Surrogate-model predictions

Crystal, Space group, System, Theory, Remark, Result
HfO2, P21/c, "+1 state of the P_O-V_O pair, monoclinic", estimated HSE06, -, activation energy for migration 2.61 eV
4H-SiC, P63mc, C interstitial and one Sb atom in place of a host Si atom on neighbouring sites, ML-predicted HSE06, -, complex binding energy for total charge +3 -1.37 eV
diamond cubic Si, -, Al_Si-Au_Si pair, ML-predicted HSE06, -, binding energy (positive if they attract) (Al_Si(-1) + Au_Si(0) → Al_Si–Au_Si(-1)) 0.71 eV
wurtzite AlN, -, defect pair of an interstitial vanadium atom and a native aluminum interstitial, estimated HSE06, shallow levels aren't counted, acceptor ionization energy (1−/0) 5.35 eV
zinc-blende GaAs, -, Ca on Ga's site next to Ga on As's site, surrogate HSE06, shallow levels aren't counted, transition level for 0/-1 relative to the VBM 0.55 eV
α-Al2O3, R-3c, Mg on Al's site next to S on O's site, surrogate HSE06, shallow levels aren't counted, 0/-1 ionization level above the VBM 2.42 eV
β-Ga2O3, C2/m, one Ta atom in place of a host Ga atom and the O interstitial on neighbouring sites, ML-HSE06, -, stabilization energy of the pair in Ta_Ga(+2) + O_i(0) → Ta_Ga–O_i(+2) 0.34 eV